Machine-learning estimates, not calculations

{"formula": "4H-SiC", "case": "Li atom at an interstitial site beside substitutional B on the C sublattice", "xc": "ML-predicted HSE06", "association energy for B_C(0) + Li_i(+1) → B_C–Li_i(+1) [eV]": 0.63}
{"formula": "InGaZnO4", "sg": "P2/m", "case": "Na on In's site next to interstitial F, an ordered alloy", "xc": "ML-estimated HSE06", "binding energy (positive if they attract) (between neutral defects) [eV]": 1.69}